GaAs/Hg0.4375Zn0.5625S0.875Se0.0625Te0.0625 on GaAs(110); ML-HSE06 + spin-orbit coupling (remark: this method failed a lab check); Ec(Hg0.4375Zn0.5625S0.875Se0.0625Te0.0625) - Ec(GaAs) -0.66 eV
In0.125Al0.3125Ga0.5625As/Al0.875Ga0.125As, strained to GaAs (110); ML-HSE06 + spin-orbit coupling (remark: this method failed a lab check); Ec(Al0.875Ga0.125As) - Ec(In0.125Al0.3125Ga0.5625As) -0.03 eV
Hg0.0625Cd0.9375S0.75Te0.25/In0.3125Al0.625Ga0.0625As0.375Sb0.625, strained to GaSb (001); ML-HSE06 + spin-orbit coupling (remark: this method failed a lab check); Ec(In0.3125Al0.625Ga0.0625As0.375Sb0.625) - Ec(Hg0.0625Cd0.9375S0.75Te0.25) 0.82 eV
InAs0.1875P0.8125/Al0.4375Ga0.5625As0.3125Sb0.6875, strained to Zn0.375Cd0.625Se (001); ML-HSE06 + spin-orbit coupling (remark: this method failed a lab check); Ec(Al0.4375Ga0.5625As0.3125Sb0.6875) - Ec(InAs0.1875P0.8125) 0.80 eV
Hg0.1875Zn0.8125S0.375Te0.625/In0.5625Al0.25Ga0.1875As0.8125P0.1875, strained to InP (001); ML-HSE06 + spin-orbit coupling (remark: this method failed a lab check); Ec(In0.5625Al0.25Ga0.1875As0.8125P0.1875) - Ec(Hg0.1875Zn0.8125S0.375Te0.625) -0.25 eV
ZnS0.1875Se0.4375Te0.375/GaAs0.5625Sb0.4375, strained to In0.49Ga0.51As (001); ML-HSE06 + spin-orbit coupling (remark: this method failed a lab check); Ec(GaAs0.5625Sb0.4375) - Ec(ZnS0.1875Se0.4375Te0.375) -0.30 eV
Al0.8125Ga0.1875Sb/Al0.5Ga0.5As0.5Sb0.5, strained to InP (001); ML-HSE06 + spin-orbit coupling (remark: this method failed a lab check); Ec(Al0.5Ga0.5As0.5Sb0.5) - Ec(Al0.8125Ga0.1875Sb) 0.09 eV
Zn0.375Cd0.625Se/In0.4375Al0.5625As on InP(001); ML-HSE06 + spin-orbit coupling (remark: this method failed a lab check); Ec(In0.4375Al0.5625As) - Ec(Zn0.375Cd0.625Se) 0.50 eV